Values estimated by a neural network for possibly hypothetical materials

With ML-DFT-HSE06, we obtain for monoclinic TiAu<sub>6</sub>In<sub>2</sub> (space group C2/m) a predicted energy band gap of 0.00 eV. Calculations on monoclinic PIrNO<sub>7</sub> (space group C2/c) with ML-r²SCAN+rVV10 yield an E<sub>f</sub> of -1.13 eV per atom. With ML-r²SCAN+U, we obtain for monoclinic LiGaGe<sub>2</sub>O<sub>6</sub> (space group C2/c) (remark: without LO-TO splitting) a highest Γ-point phonon frequency of 903 cm⁻¹. With ML-HSE06 + SOC, we obtain for the junction between In<sub>0.5</sub>Al<sub>0.5</sub>As<sub>0.9375</sub>P<sub>0.0625</sub> and GaAs, pseudomorphic on InP(001) (remark: this method failed a lab check) a valence band discontinuity ΔE<sub>v</sub> (positive if higher in In<sub>0.5</sub>Al<sub>0.5</sub>As<sub>0.9375</sub>P<sub>0.0625</sub>) of -0.47 eV.